Q: What does ML-r2SCAN+rVV10 give for monoclinic H23C27 (C2/c, No. 15)?
A: The valence-band hole effective mass is 6 m₀.

Q: What does ML-r²SCAN give for Ru and Si on each other's sites in orthorhombic Ru4Er3Si12 (Cmce, No. 64) (charge: 0)?
A: The energy cost of swapping two nearby atoms is 2.5 eV.

Task: estimate the ML-r²SCAN result for the (021) surface of Rb2CdGe (Cmcm).
Answer: γ_surf 0.3 J/m2

Task: estimate the ML-r2SCAN+U and HSE06 result for V4ReAgP6O24 (P212121).
Answer: static dielectric constant ε_0 9

Task: estimate the ML-r2SCAN with HSE06 band edges result for a V3Rh/BP (001) stack (remark: this method failed a lab check).
Answer: n-SBH 1.1 eV

Q: What does ML-HSEsol give for orthorhombic SnAg2RaS4 (Ama2, No. 40) (remark: without LO-TO splitting)?
A: The highest Γ-point phonon frequency is 375 cm^-1.

Q: What does ML-r2SCAN+rVV10 with HSE06 band edges give for I4/mmm In(101) on Fd-3m C(100), fit 3 (remark: this method failed a lab check)?
A: The n-SBH is 4.4 eV.

Q: What does ML-r2SCAN+rVV10 give for a rhombohedral HgIn (10-14)/β-FeSi2 (110) stack (remark: this method failed a lab check)?
A: The work of separation is 1.8 J/m2.